- Ta79Ni12Zr9 amorphous alloy: ML-r²SCAN (remark: a learned potential made the glass) formation energy E_f 0.11 eV per atom
- Sr2Cu4Te4O11Br4 in P-1, triclinic: ML-r²SCAN electron effective mass m* 6.1 m₀
- SrCaSe2 in P4/nmm, Br on Se's site: ML-r2SCAN+rVV10 with HSE06 band edges (remark: further charges may be stable) trap level Et − Ev (+1/0) 2.95 eV
- LiCa2YCd2S6 in C2/m, (131) surface: ML-r2SCAN+rVV10 ionization energy 5.41 eV
- Ca0.5Pb0.5HfO3/LaScO3 on Ca0.5Pb0.5Zr0.5Sn0.5O3(001): an ML model of a dielectric-dependent hybrid+SOC (remark: this method failed a lab check) ΔEc (LaScO3 relative to Ca0.5Pb0.5HfO3) 0.74 eV
- BaZnSiS4 in P3_1, trigonal: ML-r2SCAN+rVV10 static relative permittivity 9.1
- Tm2ZnTe4(110) slab in Pnma, orthorhombic, from the bulk band edges: ML-r²SCAN (remark: 4f levels left out) ionization energy 5.77 eV
- Sc3TiZn10Ir2 in P-1: ML-r²SCAN estimated band gap 0.00 eV
- amorphous Ge38Sb24Se19S19: ML-r2SCAN+rVV10 (remark: a learned potential made the glass) modulus of elasticity in tension 33.8 GPa
- P21/m TiS3(001) on P63mc ZnO(10-10): ML-r2SCAN+rVV10 (remark: this method failed a lab check) work of separation 0.47 J m⁻²
- Fe2Ru5Rh in Amm2, orthorhombic: ML-r²SCAN E_f 0.05 eV per atom
- SrCaTe4Pt2Au2(0001) slab in P-3m1, trigonal: ML-r2SCAN+rVV10 surface formation energy 0.38 J m⁻²
- Hf5C2(10-13) slab in P6_3/mmc, hexagonal: ML-r²SCAN workfunction 3.74 eV
- LaOSe(100) slab in Cmce, orthorhombic: ML-r2SCAN+rVV10 ionization energy 5.44 eV
- VCoAl2 in Cmcm, orthorhombic, aluminum–cobalt anti-site defect pair, charge: 0: ML-r²SCAN formation energy of a pair of neighbouring anti-site defects 1.12 eV
- ReOsC in P63mc, (10-10) surface: ML-GGA-PBEsol surface formation energy 3.56 J m⁻²